Estimated by a model fitted to DFT

Task: estimate the surrogate HSE result for the Na–vacancy complex (Na(In)–V(In)) in bixbyite In₂O₃ (Ia-3, #206) (remark: shallow levels aren't counted).
Answer: transition level below conduction band (+1/0) 1.75 eV

Task: estimate the ML-HSE result for the C–H complex (Cᵢ–Hᵢ) in ferroelectric orthorhombic HfO₂.
Answer: binding energy (positive if they attract) (C_i(0) + H_i(+1) → C_i–H_i(+1)) 0.64 eV

Task: estimate the surrogate HSE result for the Cu–P complex (Cu(Mg)–P(O)) in MgO (remark: shallow levels aren't counted).
Answer: transition level above valence band (+3/+2) 1.07 eV

Q: What does surrogate HSE give for a Si vacancy neighboring a vanadium interstitial in α-quartz SiO₂?
A: The binding energy (positive if they attract) (v_Si(-2) + vanadium_i(+1) → v_Si–vanadium_i(-1)) is 6.39 eV.

Task: estimate the surrogate HSE result for the P–Cr complex (P(Si)–Crᵢ) in Si (remark: shallow levels aren't counted).
Answer: transition level above valence band (+2/+1) 0.57 eV

Q: What does ML-predicted HSE give for the Cl–Se complex (Cl(As)–Se(As)) in GaAs?
A: The binding energy (positive if they attract) (Cl_As(+2) + Se_As(+1) → Cl_As–Se_As(+3)) is -0.48 eV.

Task: estimate the surrogate r²SCAN result for Mn migration by the interstitial mechanism in GeO2 (P42/mnm) (rutile, charge +3).
Answer: migration barrier 1.07 eV

Q: What does ML-HSE give for Sc on La's site next to interstitial Na in rhombohedral LaAlO3 (R-3c)?
A: The binding energy (positive if they attract) (Sc_La(0) + Na_i(+1) → Sc_La–Na_i(+1)) is 0.34 eV.

Q: What does ML-HSE give for the Ba–Sn complex (Ba(Al)–Sn(Al)) in θ-Al₂O₃ (C2/m, #12) (remark: shallow levels aren't counted)?
A: The transition level below conduction band (+1/0) is 5.36 eV.

Task: estimate the estimated HSE result for the B–Cr complex (B(C)–Crᵢ) in C (Fd-3m, #227).
Answer: binding energy (positive if they attract) (B_C(-1) + Cr_i(0) → B_C–Cr_i(-1)) 0.57 eV

Q: What does estimated HSE give for S migration by the vacancy mechanism in Sc2O3 (Ia-3) (bixbyite, on O's site, paired with a vacancy of O, charge +2)?
A: The migration barrier is 1.91 eV.

Task: estimate the ML-HSE result for the Sr–Ta complex (Sr(Zr)–Ta(Zr)) in baddeleyite (ZrO₂) (remark: shallow levels aren't counted).
Answer: transition level above valence band (-1/-2) 4.95 eV

Q: What does ML-predicted HSE give for the vacancy–Co complex (V(N)–Coᵢ) in AlN?
A: The binding energy (positive if they attract) (between neutral defects) is 2.62 eV.

Q: What does ML-estimated HSE give for the As–Ni complex (As(N)–Niᵢ) in GaN?
A: The binding energy (positive if they attract) (As_N(0) + Ni_i(0) → As_N–Ni_i(0)) is 0.29 eV.

Q: What does surrogate HSE give for the C–vacancy complex (C(Sr)–V(Sr)) in antiferrodistortive SrTiO₃?
A: The binding energy (positive if they attract) (between neutral defects) is 3.99 eV.

Q: What does ML-r²SCAN give for Ge migration by the interstitial mechanism in WS2 (P63/mmc) (bulk 2H, charge -2)?
A: The migration barrier is 1.12 eV.

Task: estimate the estimated HSE result for the As–vacancy complex (As(O)–V(Si)) in HfSiO₄ (I4₁/amd, #141).
Answer: binding energy (positive if they attract) (As_O(0) + v_Si(-1) → As_O–v_Si(-1)) 6.06 eV

Task: estimate the ML-predicted HSE result for the Fe–Sn complex (Fe(Zn)–Sn(Zn)) in ZnTe (remark: shallow levels aren't counted).
Answer: transition level above valence band (+2/0) 0.96 eV

Task: estimate the ML-estimated HSE result for the As–H complex (As(Ti)–Hᵢ) in rutile TiO₂ (remark: shallow levels aren't counted).
Answer: transition level above valence band (+2/0) 2.69 eV

Q: What does ML-HSE give for the Lu–Y complex (Lu(Zr)–Y(Zr)) in HfZrO₄ (Pc, #7) (alloy with ordered site occupancy) (remark: shallow levels aren't counted)?
A: The transition level below conduction band (0/-2) is 4.54 eV.

Q: What does ML-HSE give for Mg on In's site next to Y on Zn's site in InGaZnO4 (P2/m) (an ordered alloy)?
A: The binding energy (positive if they attract) (between neutral defects) is 2.92 eV.

Task: estimate the ML-HSE result for P-vacancy-assisted migration of P-site F in GaP (-1 charge state).
Answer: migration barrier 2.69 eV

Task: estimate the ML-HSE result for the S–W complex (S(O)–W(Ga)) in β-Ga₂O₃ (remark: shallow levels aren't counted).
Answer: transition level below conduction band (+3/+2) 2.33 eV

Q: What does surrogate r²SCAN give for O-vacancy-assisted migration of O-site As in hexagonal La₂O₃ (P-3m1, #164) (+3 charge state)?
A: The migration barrier is 1.65 eV.